Properties predicted by machine learning for materials that may not exist (not first-principles results):

Ga2Ba3N4 (space group C2/c)
functional: ML-DFT (r2SCAN)
bulk modulus: 80 GPa